Predictions of a model fitted to DFT for real and hypothetical materials (not calculations):

Mn₃Co₂₀Ge₆ (Fm3̄m, no. 225), (100) slab / ML-DFT (r2SCAN) / γ_surf: 2.00 J/m²
amorphous S62Mn28Ti10 oxynitride with 7% N / ML-DFT (r2SCAN) (remark: a learned potential made the glass) / energy of formation: -2.04 eV/atom
BiScO₃/KNbO₃ heterojunction, pseudomorphic on SrTiO₃(001) / an ML model of a dielectric-dependent hybrid + spin-orbit coupling (remark: this method failed a lab check) / conduction band offset (KNbO₃ relative to BiScO₃): -1.45 eV
Pr₃P₄Sn₄ (Immm, no. 71), (010) slab / ML-DFT (r2SCAN) / E_ad of O using r²SCAN: -0.70 eV
Sr₂SnO₂S₂ (C2/m, no. 12) / ML-DFT (r2SCAN) / heat of formation: -2.16 eV/atom
ZnHf₂Zr₃Ta₂O₁₆ (P2₁, no. 4), (011) slab, from the bulk band edges / ML-r2SCAN+U / valence band maximum below the vacuum level: 7.30 eV
SrMn₇Be₄B₈ (Cmmm, no. 65), boron diffusion via vacancies, path: the easiest / ML-r2SCAN on a learned potential's paths / migration energy: 1.73 eV
In₀.₁₈₇₅Al₀.₇₅Ga₀.₀₆₂₅As/InGaAs (In fraction 0.75) heterojunction, pseudomorphic on GaAs(110) / ML-HSE06 + spin-orbit coupling (remark: this method failed a lab check) / conduction band offset (In₀.₇₅Ga₀.₂₅As relative to In₀.₁₈₇₅Al₀.₇₅Ga₀.₀₆₂₅As): -0.62 eV
Sc₃AlB₈ (P6/mmm, no. 191), (112̄1) slab / ML-RPBE / adsorption energy of atomic hydrogen at the GGA-RPBE level: -0.95 eV
Ca₂MgMnSe₄ (P2/m, no. 10), manganese-site lithium / ML-DD-RSH-CAM (remark: further charges may be stable) / acceptor level (0/-1) above E_v: 0.25 eV
VRuRh6Ir (Fmm2) / ML-DFT (r2SCAN) / ω_p: 5.13 eV
Ba₁₀Mn₅V₈Sb₄O₄₅ (P3̄m1, no. 164) / ML-DFT (r2SCAN) / effective mass of holes: 18.3 m_e
In0.375Al0.625Sb/InSb on GaSb(110) / ML-HSE06 + spin-orbit coupling (remark: this method failed a lab check) / valence band offset (In₀.₃₇₅Al₀.₆₂₅Sb relative to InSb): -0.46 eV
Be3CdS4 (P-43m), interstitial H / an ML model of the study of a defect (r2SCAN, against HSE06's band edges) (remark: further charges may be stable) / defect formation energy E_f (E_F at midgap, most favorable chemical potentials): 2.19 eV
NaTlO₂ (101̄4) deposited on hexagonal BN (0001) / ML-r2SCAN+rVV10 with HSE06 band edges / valence band offset (NaTlO₂ relative to BN): 0.51 eV
alumotantite (AlTaO₄), nickel interstitial / an ML model of the study of a defect (r2SCAN, against HSE06's band edges) (remark: further charges may be stable) / defect formation energy E_f (E_F at midgap, most favorable chemical potentials): 0.60 eV
Ir₃Hf on top of a-HfO₂, with 7 interfacial O atoms per nm² / ML-DFT (r2SCAN) (remark: a learned potential made the glass) / rigid work of separation: 3.67 J/m²
PbSiS₃ (Pnma, no. 62), neutral lead vacancy defect, Pb-rich chemical potentials / ML-r2SCAN+rVV10 / formation energy E_f: 3.35 eV
amorphous Te₇₁Ge₂₁S₈ / ML-r2SCAN with HSE06's shift (remark: a learned potential made the glass; this method failed a lab check) / predicted Tauc gap energy E_T: 0.65 eV
AlAgCl₃ in bilayer form / ML-r2SCAN+rVV10 (remark: this method failed a lab check) / work of separation W_sep: 0.175 J/m²
LaHIBr (R3m, no. 160) / ML-r2SCAN+rVV10 / effective mass of holes: 1.86 m_e
Cr₂Hf₂Tl₂C (I4/mmm, no. 139) / ML-DFT (r2SCAN) / heat of formation: -0.19 eV/atom
Ag3Ge (Pmmn), Ag and Ge on each other's sites, charge: 0 / ML-DFT (r2SCAN) / swap energy ΔE_swap for two nearby atoms: 0.16 eV
a-Al₀.₅Ge₀.₅O₁.₀₇N₀.₄₆/GaN insulator-semiconductor interface / ML-r2SCAN with hybrid band edges (remark: a learned potential made the glass; this method failed a lab check) / conduction band offset (barrier for electrons): 1.38 eV